| crystal | theory | remark | mass density (ρ) [g/cm³] |
|---|---|---|---|
| amorphous Zr39P24Pt22N15 | ML-r²SCAN | a learned potential made the glass | 8.6 |
| a-Al–Si–La–O (23.8 at.% Al, 11 at.% Si, 3 at.% La and 62.2 at.% O) | ML-r²SCAN+rVV10 | a learned potential made the glass | 3.2 |